Approximate values: calculated results with some random noise added.

Q: What is the approximate r2SCAN+rVV10 with HSE06 band edges Schottky barrier to the conduction band for the Ni3S2(01-12) [R32]/Bi2O2Se(103) [I4/mmm] interface (remark: this method failed a lab check: a barrier's change between two metals on one substrate)? A: -0.68 eV.
The approximate r2SCAN with hybrid band edges value of the electron tunneling barrier for the SiO2/InAs interface (remark: a learned potential made the glass; this method failed its lab check) is about 4.7 eV.
For Mo3Ga on InP(001) (remark: this method failed its lab check), approximate r2SCAN with HSE06 band edges gives the Schottky barrier to the conduction band as 0.17 eV.
As for a Sb(0001)/diamond-type C(111) stack, the Schottky barrier to the conduction band with approximate r2SCAN+rVV10 with HSE06 band edges comes out at about 3.7 eV.
